Surrogate-model predictions

ML-HSE06 predicts that Cl on As's site next to interstitial Na in zinc-blende GaAs has a binding energy for Cl_As(+2) + Na_i(+1) → Cl_As–Na_i(+3) of -0.6 eV. ML-estimated HSE06 gives Si on La's site next to interstitial C in hexagonal La2O3 a Fermi-level-dependent binding energy at the conduction band's bottom of 1.61 eV. ML-HSE06 predicts that the nearest-neighbour pair of the Cl_i defect and one N atom in place of a host C atom in 4H-SiC has a binding energy for N_C(+1) + Cl_i(+1) → N_C–Cl_i(+2) of -0.26 eV. estimated HSE06 predicts that the B-on-Hf substitution next to Mg at a site normally held by Hf in HfZrO4 [Pc] (an ordered alloy) has a binding energy, neutral complex from neutral partners of 1.63 eV. estimated HSE06 predicts that the Mn_Al-Sn_Al pair in wurtzite AlN has a binding energy of the -2 complex of -0.21 eV. estimated HSE06 predicts that Be on the W site next to a Ti_W substitution in 2H-WSe2 [P63/mmc] has a binding energy (positive if they attract) (Fermi level at the conduction band's bottom) of -1.77 eV. ML-HSE06 gives Ga on Be's site next to Mo on Be's site in wurtzite BeO [P63mc] an association energy for Ga_Be(+1) + Mo_Be(+1) → Ga_Be–Mo_Be(+2) of -0.64 eV. estimated HSE06 gives a tellurium atom occupying an oxygen site beside beryllium at a zirconium site in baddeleyite (ZrO2) a Fermi-level-dependent binding energy at the host's own trapped hole's level of 3.91 eV.